Machine-learning estimates, not calculations

crystal; theory; remark; interfacial work of separation [J m-2]
film of rutile-type RuO2 (100) on tetragonal Zr3GeO8 (101); ML-predicted r2SCAN+rVV10; this method failed a lab check: work of separation; 1.75
I-42d CuGaS2(103) on Cmcm CaSO4(010); ML-predicted r2SCAN+rVV10; -; 0.34
Pnma TlF3(101) on I4/mcm Ba3SiO5(001); ML-predicted r2SCAN+rVV10; -; 1.83
R-3m PtCoO2(0001) on R-3m Bi2Te3(0001); ML-predicted r2SCAN+rVV10; this method failed a lab check: work of separation; 2.54
film of orthorhombic CaTiO3 (001) on monoclinic HfSe3 (001); ML-predicted r2SCAN+rVV10; -; 0.37
film of tetragonal W2B (211) on cubic Ge (100); ML-predicted r2SCAN+rVV10; this method failed a lab check: work of separation; 2.85
film of monoclinic TaSe3 (10-1) on orthorhombic Nb2B3 (010); ML-predicted r2SCAN+rVV10; -; 2.15
film of hexagonal YSi2 (11-20) on cubic MgPd (110); ML-predicted r2SCAN+rVV10; -; 1.89
film of tetragonal Pt2Si (101) on hexagonal Ti3Se4 (10-10); ML-predicted r2SCAN+rVV10; -; 1.7
film of rhombohedral Y2C (10-14) on cubic Laves phase PrMg2 (110); ML-predicted r2SCAN+rVV10; -; 1.57
film of TaN (10-10) (P-62m) on orthorhombic ZrTe5 (021); ML-predicted r2SCAN+rVV10; -; 1.84
Al3Sc(111) on Mo2C(101) (ζ-Fe2N structure); ML-predicted r2SCAN+rVV10; this method has passed no lab check, and failed one on pairs that react; 3.45
P4/mmm CoPt(100) on P4/mcc NbTe4(100); ML-predicted r2SCAN+rVV10; -; 1.85
film of hexagonal Be (10-10) on rhombohedral PtTe (0001); ML-predicted r2SCAN+rVV10; -; 1.1
film of trigonal MgI2 (01-11) on trigonal SrMg2Sb2 (0001); ML-predicted r2SCAN+rVV10; -; 0.41
film of B2 TbZn (100) on TaN (10-11) (P-62m); ML-predicted r2SCAN+rVV10; -; 3.27